Properties predicted by machine learning for materials that may not exist

Calculations on TiN(001) on BaWO4(101) (scheelite structure) with ML-r²SCAN+rVV10 with HSE06 band edges yield a φBn of 1.13 eV.

With ML-r²SCAN+rVV10 with HSE06 band edges, we obtain for the interface between Au(001) and SnO(001) a φBn of -0.26 eV.

Calculations on Cu3Au(111) on LiCl(110) (rock salt structure) with ML-r²SCAN+rVV10 with HSE06 band edges yield a φBn of 4.08 eV.

With ML-r²SCAN+rVV10 with HSE06 band edges, we obtain for the interface between Au(001) and YOF(0001) a φBn of 3.90 eV.

With ML-r²SCAN+rVV10 with HSE06 band edges, we obtain for the interface between Co(0001) and GaN(10−10) a φBn of 1.33 eV.

With ML-r²SCAN+rVV10 with HSE06 band edges, we obtain for the interface between Ga(010) and ScN(001) a φBn of -0.23 eV.

Calculations on the interface between Pd(001) and Sr-ended SrSnO₃(010) with ML-r²SCAN+rVV10 with HSE06 band edges yield a φBn of 1.00 eV.

With ML-r²SCAN+rVV10 with HSE06 band edges, we obtain for the interface between Au(001) and BaO(110) a φBn of 1.62 eV.